The following values are all machine-learning estimates of the named functional's results, rather than calculations or measurements. Some random noise has been added.

Method: ML-predicted r2SCAN+rVV10; property: work of separation (relaxed, with the impurity staying on whichever surface gives the lower energy); structure: Sn(100) deposited over Mn at an areal density of 13.5 nm^-2 on TaSi2(10-11) (C40 structure) (remark: this method has passed no lab check, and failed one on pairs that react); value: 2.84 J/m2.
Based on ML-predicted HSE06, the pair binding energy for a pair of adjacent defects in bulk hexagonal BN comprising the As_B substitutional defect and an extra Hf atom between lattice sites (remark: all defects neutral) is estimated at 2.6 eV.
ML-predicted HSE06 | one Se atom in place of a host O atom directly beside C occupying one O site in wurtzite ZnO | neutral-state binding energy | about 0.0 eV
The ML-predicted HSE06 number for the binding energy (cost of moving the two defects far apart, all species neutral) of Li occupying one Ti site next to interstitial Al in anatase TiO2 is 5.5 eV.
In the case of the CuPd(110)/VN(001) (rock salt structure) interface with O at 0.83 monolayer coverage (remark: not checked against measurements), the relaxed separation work (lower of the values for leaving the impurity on the film or on the substrate) from ML-predicted r2SCAN is 0.41 J/m2.
At the ML-predicted r2SCAN level, the segregation energy (minimum dopant energy over interface sites minus its energy within the semiconductor) for the Nb_i defect at the Pt2Si/SiGe(001) interface (remark: an idealized interface) is -1.0 eV.
If ML-predicted HSE06 is used for the Li_i defect trapped by the vacancy-dopant cluster Bi4V in Ge, the resulting trap binding energy (last interstitial only, all species neutral, positive if trapped) is about 0.83 eV.
For an interstitial F atom at the interface of Si(001) with an overlayer of amorphous SiO1.22N0.52 (remark: an idealized interface; a learned potential made the glass), the interface segregation energy at the ML-predicted r2SCAN level of theory is -3.1 eV.
